Neither calculated nor measured, every value below is a machine-learned model's estimate of what the named method would find. Some random noise has been added.

The surrogate r2SCAN result for the energy of segregation (dopant at the optimal interface site minus dopant in the semiconductor) of PdGa on Si(110) with Sn substituting for Si at the interface (remark: an idealized interface) is -0.7 eV.
Surrogate r2SCAN predicts the interface segregation energy (lowest-energy interface site minus semiconductor bulk site) for the amorphous Y2O3/Si(001) heterointerface hosting Se substituting for Si (remark: an idealized interface; a learned potential made the glass) to be -0.7 eV.
Turning to a single Cu interstitial at the ZrRh3/Ge(110) interface (remark: an idealized interface), the surrogate r2SCAN segregation energy amounts to -2.1 eV.
The segregation energy (negative when the best interface site is more stable than a site inside the semiconductor) for the Pd2As/Si(001) interface with the Zn_Si substitutional defect (remark: an idealized interface), according to surrogate r2SCAN, is -2.0 eV.
Surrogate r2SCAN puts the interface segregation energy for an interface between TiRu and Si(001) containing Cl at an interstitial site (remark: an idealized interface) at -3.23 eV.
Based on surrogate r2SCAN, the energy of segregation (dopant at the optimal interface site minus dopant in the semiconductor) for Ga on the Si sublattice at the junction of Y and SiGe(001) (remark: an idealized interface) is estimated at -0.8 eV.
Within the surrogate r2SCAN approximation, the segregation energy (negative when the best interface site is more stable than a site inside the semiconductor) for an interstitial N atom at the junction of amorphous AlO1.29N0.14 and Si(001) (remark: an idealized interface; a learned potential made the glass) takes the value about -1.5 eV.
Within the surrogate r2SCAN approximation, the energy of segregation (dopant at the optimal interface site minus dopant in the semiconductor) for a single Sn atom replacing Si in the interfacial region of PdSn3/Si(110) (remark: an idealized interface) takes the value -0.6 eV.
Question: For an interface between Cu and Si(001) containing interstitial Mn (remark: an idealized interface), what is the segregation energy (negative when the best interface site is more stable than a site inside the semiconductor) in surrogate r2SCAN? Answer: -1.6 eV.
Within surrogate r2SCAN, the solute segregation energy (energy with the dopant at its preferred interface site less that with it in the semiconductor) for substitutional Be at the interface between VNi2 and Ge(001) (remark: an idealized interface) comes to about -1.1 eV.
Surrogate r2SCAN | the N_Si substitutional defect in the interfacial region of ScIr/Si(111) (remark: an idealized interface) | best-site segregation energy | -2.8 eV
Density functional theory with surrogate r2SCAN puts the interface segregation energy (lowest-energy interface site minus semiconductor bulk site) for interstitial Ta at the junction of Ni3Sb (relaxed from COD 1537947) and Si(001) (remark: an idealized interface) at about -2.5 eV.
The segregation energy obtained with surrogate r2SCAN for one Al atom in place of a host Si atom placed at the TaN-on-Si(111) interface (remark: an idealized interface) is -2.2 eV.
The surrogate r2SCAN value of the dopant segregation energy (best interface site relative to the semiconductor interior, negative if the interface is preferred) for a single Zn interstitial located at the Ge(110)/Co boundary (remark: an idealized interface) is about -2.6 eV.
Based on surrogate r2SCAN, the bulk-to-interface transfer energy (dopant energy at the best interface site minus that in the semiconductor) for the HfN/Si(110) heterointerface hosting H at an interstitial site (remark: an idealized interface) is estimated at about -1.46 eV.
Turning to interstitial Ti in the interfacial region of Ta3Au/Si(110) (remark: an idealized interface), the surrogate r2SCAN dopant segregation energy amounts to -3.7 eV.
Modelling the Ga-on-Ge substitution at the interface of TiC (rock salt) on Ge(111) (remark: an idealized interface) with surrogate r2SCAN, one finds that the interfacial dopant segregation energy is about -0.8 eV.
